Estimated by a model fitted to DFT

According to ML-r²SCAN+rVV10, CuAu (110) on a Sb2Se3 (101) substrate (remark: this method failed a lab check: work of separation) has a work of separation W_sep of 0.97 J/m².
According to ML-r²SCAN+rVV10, Cu2CdGeTe4 (110) on a Cu2O (110) substrate has a work of separation W_sep of 1.27 J/m².
According to ML-r²SCAN+rVV10, Ba2TiSi2O8 (100) on a B (10-11) substrate has a work of separation W_sep of 1.64 J/m².
At the ML-r²SCAN+rVV10 level, Ni2Si (100) on a ferroelectric orthorhombic HfO2 (100) substrate (remark: this method failed a lab check: work of separation) shows a work of separation W_sep of 1.71 J/m².
According to ML-r²SCAN+rVV10, Cu6Sn5 (001) on a Cu (111) substrate has a work of separation W_sep of 2.41 J/m².
At the ML-r²SCAN+rVV10 level, Ca4P2O (001) on an AgInTe2 (001) substrate shows a work of separation W_sep of 1.13 J/m².
According to ML-r²SCAN+rVV10, ScS (100) on a SiC (110) (F-43m) substrate (remark: this method failed a lab check: work of separation) has a work of separation W_sep of 1.84 J/m².
According to ML-r²SCAN+rVV10, AlInP2 (100) [zincblende (110)] on an AlF3 (10-14) substrate has a work of separation W_sep of 1.06 J/m².
At the ML-r²SCAN+rVV10 level, Pmc21 AlInN2(100) [wurtzite (11-20)] on Pmc21 InGaN2(100) [wurtzite (11-20)] shows a work of separation W_sep of 4.11 J/m².
At the ML-r²SCAN+rVV10 level, TaNi3 (001) on a Pd4S (100) substrate shows a work of separation W_sep of 3.97 J/m².
According to ML-r²SCAN+rVV10, R-3m B13C2(0001) on P63/mmc Tc(0001) has a work of separation W_sep of 5.3 J/m².
At the ML-r²SCAN+rVV10 level, V2C (110) on a CdAs2O6 (10-10) substrate (remark: this method failed a lab check: work of separation) shows a work of separation W_sep of 4.68 J/m².
At the ML-r²SCAN+rVV10 level, Pm-3m ThRh3(100) on P4/mmm FePt(101) shows a work of separation W_sep of 3.74 J/m².
At the ML-r²SCAN+rVV10 level, ScPO4 (110) on a LaBO3 (011) substrate shows a work of separation W_sep of 0.57 J/m².
According to ML-r²SCAN+rVV10, Ti2GaN (0001) on a CoSn2 (101) substrate has a work of separation W_sep of 3.71 J/m².
At the ML-r²SCAN+rVV10 level, Sc2C (0001) on a NbRu (110) substrate shows a work of separation W_sep of 3.46 J/m².